| Formula | Space group | Functional | Result |
|---|---|---|---|
| CsMoH2Cl8 | P-1 | ML-r2SCAN+U+rVV10 | Weiss temperature θ$_W$ 1 K |
| Ca$_3$Mg$_{12}$Al$_{12}$Ni$_8$ | #99 | ML-r2SCAN | bulk modulus under hydrostatic loading 69 GPa |
| GdGaO$_3$ | #167 | ML-r2SCAN+U | bulk modulus under hydrostatic loading 195 GPa |
| C$_{12}$H$_{28}$N$_{12}$O$_2$ | #2 | ML-r2SCAN+rVV10 | estimated a$_V$ (lowest direct gap) 1.06 eV |